# Approximate values from a learned model for possibly hypothetical materials (not calculations)

ML-r2SCAN+rVV10 shifted to the HSE06 gap run on Ce3 Na4 Se8 U1 [R-3m] finished: photon energy hν at the 1 per micron onset of direct absorption = 1.56 eV
ML-r2SCAN shifted to the HSE06 gap run on C1 Cu1 F2 O3 Sr1 [Pbcm] finished: photon energy hν at the 1 per micron onset of direct absorption = 4.11 eV
ML-r2SCAN shifted to the HSE06 gap + spin-orbit coupling run on K3ClBr2 [P-3m1] finished: photon energy hν at the 1 per micron onset of direct absorption = 5.66 eV
ML-r2SCAN shifted to the HSE06 gap run on Ba1 O6 Sb1 Sc1 Sr1 [P-1] finished: photon energy hν at the 1 per micron onset of direct absorption = 6.01 eV
ML-r2SCAN shifted to the HSE06 gap run on lanthanum fluorocarbonate [C2] finished: photon energy hν at the 1 per micron onset of direct absorption = 7.10 eV
ML-r2SCAN shifted to the HSE06 gap run on K1 O8 Se2 Tc1 [R-3] finished: photon energy hν at the 1 per micron onset of direct absorption = 1.98 eV
ML-r2SCAN+rVV10 shifted to the HSE06 gap run on ZnBe7Te8 [Amm2] finished: photon energy hν at the 1 per micron onset of direct absorption = 3.51 eV
ML-r2SCAN+rVV10 shifted to the HSE06 gap run on Cl5 Fr2 H3 K4 Se1 [P2_1] finished: photon energy hν at the 1 per micron onset of direct absorption = 4.68 eV
ML-r2SCAN+rVV10 shifted to the HSE06 gap run on C10H14Cu2N4O8 [P-1] finished: photon energy hν at the 1 per micron onset of direct absorption = 3.76 eV
ML-r2SCAN shifted to the HSE06 gap run on Ag5 S6 Sr2 Y1 [C2/m] finished: photon energy hν at the 1 per micron onset of direct absorption = 2.51 eV
ML-r2SCAN+rVV10 shifted to the HSE06 gap run on Br4 Cs2 F2 Ti1 [C2/m] finished: photon energy hν at the 1 per micron onset of direct absorption = 3.00 eV
ML-r2SCAN+rVV10 shifted to the HSE06 gap run on Cd1 Rb1 Se3 Tl1 [P4mm] finished: photon energy hν at the 1 per micron onset of direct absorption = 1.53 eV
ML-r2SCAN+U shifted to the HSE06 gap run on Ba1 Co1 F7 Zn1 [P2_1/c] finished: photon energy hν at the 1 per micron onset of direct absorption = 3.94 eV
ML-r2SCAN+rVV10 shifted to the HSE06 gap run on Cs1 Fr1 S3 Sn1 [C2/m] finished: photon energy hν at the 1 per micron onset of direct absorption = 3.57 eV
ML-r2SCAN shifted to the HSE06 gap run on H4 Mg1 Rb2 [I4/mmm] finished: photon energy hν at the 1 per micron onset of direct absorption = 4.74 eV
ML-r2SCAN shifted to the HSE06 gap run on As1 O8 P2 Rb1 [P-3] finished: photon energy hν at the 1 per micron onset of direct absorption = 5.73 eV
ML-r2SCAN+U shifted to the HSE06 gap run on F8 Mg1 Mn1 Re2 [P-62c] finished: photon energy hν at the 1 per micron onset of direct absorption = 3.46 eV
ML-r2SCAN shifted to the HSE06 gap run on K2 Mn1 O15 Si6 [P2_1] finished: photon energy hν at the 1 per micron onset of direct absorption = 3.55 eV
ML-r2SCAN+U shifted to the HSE06 gap run on Be4CoO5 [P3m1] finished: photon energy hν at the 1 per micron onset of direct absorption = 4.63 eV
ML-r2SCAN+rVV10 shifted to the HSE06 gap run on Fr2HfCl6 [Fm-3m] finished: photon energy hν at the 1 per micron onset of direct absorption = 5.70 eV
ML-r2SCAN shifted to the HSE06 gap run on Zr(CO3)2 [I-42d] finished: photon energy hν at the 1 per micron onset of direct absorption = 5.86 eV
ML-r2SCAN shifted to the HSE06 gap run on Cd3 Ga1 P7 Sr1 [P-3] finished: photon energy hν at the 1 per micron onset of direct absorption = 1.78 eV
ML-r2SCAN+U+rVV10 shifted to the HSE06 gap run on Cl7 In2 Mn2 Tl1 [C2/m] finished: photon energy hν at the 1 per micron onset of direct absorption = 4.04 eV
ML-r2SCAN shifted to the HSE06 gap run on rubidium magnesium phosphate [Pnma] finished: photon energy hν at the 1 per micron onset of direct absorption = 7.64 eV
ML-r2SCAN+U shifted to the HSE06 gap run on Zn2SnAsO6 [P-1] finished: photon energy hν at the 1 per micron onset of direct absorption = 2.31 eV
ML-r2SCAN shifted to the HSE06 gap run on Ba1 F3 Rb1 [Pm-3m] finished: photon energy hν at the 1 per micron onset of direct absorption = 7.92 eV
ML-r2SCAN+rVV10 shifted to the HSE06 gap run on Ag2SnTe3 [Fdd2] finished: photon energy hν at the 1 per micron onset of direct absorption = 0.60 eV
ML-r2SCAN+U shifted to the HSE06 gap run on Ba1 F8 Mg1 Zn2 [P-1] finished: photon energy hν at the 1 per micron onset of direct absorption = 7.37 eV
ML-r2SCAN shifted to the HSE06 gap run on KBa2EuF8 [I4/mmm] finished: photon energy hν at the 1 per micron onset of direct absorption = 6.16 eV
ML-r2SCAN+rVV10 shifted to the HSE06 gap run on C11H12Cl4CuBr2 [C2/c] finished: photon energy hν at the 1 per micron onset of direct absorption = 2.84 eV
ML-r2SCAN shifted to the HSE06 gap + spin-orbit coupling run on Be2 F8 Pb1 Rb2 [R-3m] finished: photon energy hν at the 1 per micron onset of direct absorption = 6.52 eV
ML-r2SCAN+rVV10 shifted to the HSE06 gap run on C16 F2 K16 O5 Zn1 [P-1] finished: photon energy hν at the 1 per micron onset of direct absorption = 3.38 eV